Estimated by a model fitted to DFT

According to ML-estimated r2SCAN+rVV10, Sr3SnO(100) [Pm-3m] on top of pentatitanium trisilicide (10-10) [P6_3/mcm] has an ideal work of separation of 1.92 J m-2. At the ML-estimated r2SCAN+rVV10 level, niobium(110) [Im-3m] on top of Ca3GeO(121) [Imma] (remark: this method failed a lab check: work of separation) shows an ideal work of separation of 1.07 J m-2. At the ML-estimated r2SCAN+rVV10 level, tungsten disilicide (101) [I4/mmm] on top of thulium(0001) [P6_3/mmc] shows an ideal work of separation of 3.86 J m-2. At the ML-estimated r2SCAN+rVV10 level, indium(110) [I4/mmm] on top of Nb2AlC(10-10) [P6_3/mmc] shows an ideal work of separation of 1.83 J m-2. According to ML-estimated r2SCAN+rVV10, tantalum arsenide (001) [I4_1md] on top of titanium disilicide (001) [Cmcm] has an ideal work of separation of 3.82 J m-2. According to ML-estimated r2SCAN+rVV10, P63/mmc Re(0001) on Pnnm InS(100) (remark: this method failed a lab check: work of separation) has an ideal work of separation of 1.79 J m-2. According to ML-estimated r2SCAN+rVV10, Cm InGa3N4(010) [wurtzite (11-20)] on Cmcm Ta3N5(110) has an ideal work of separation of 1.81 J m-2. According to ML-estimated r2SCAN+rVV10, vanadium nitride (100) [Fm-3m] on top of TiIr3(100) [Pm-3m] has an ideal work of separation of 3.19 J m-2. According to ML-estimated r2SCAN+rVV10, SrTl(110) [Pm-3m] on top of zirconium disilicide (021) [Cmcm] has an ideal work of separation of 1.61 J m-2. At the ML-estimated r2SCAN+rVV10 level, Zr5Si3(0001) [P6_3/mcm] on top of diplatinum silicide (101) [I4/mmm] shows an ideal work of separation of 3.51 J m-2. At the ML-estimated r2SCAN+rVV10 level, yttrium tetraboride (001) [P4/mbm] on top of molybdenum disilicide (001) [I4/mmm] shows an ideal work of separation of 3.1 J m-2. According to ML-estimated r2SCAN+rVV10, Pnma ZrGe(010) on R-3m PtCoO2(0001) has an ideal work of separation of 5.39 J m-2. At the ML-estimated r2SCAN+rVV10 level, dysprosium(10-10) [P6_3/mmc] on top of hafnium oxide (010) [Pbca] (remark: this method failed a lab check: work of separation) shows an ideal work of separation of 2.42 J m-2. At the ML-estimated r2SCAN+rVV10 level, Pnma NiSi(111) on P4/nmm LaCuOSe(101) (remark: this method failed a lab check: work of separation) shows an ideal work of separation of 1.52 J m-2. According to ML-estimated r2SCAN+rVV10, lead fluoride (110) [Fm-3m] on top of InGaAs2(100) [P-4m2] [zincblende (110)] has an ideal work of separation of 0.81 J m-2. At the ML-estimated r2SCAN+rVV10 level, I4/mcm Ta2Si(101) on Pm-3m YMg(100) shows an ideal work of separation of 2.96 J m-2.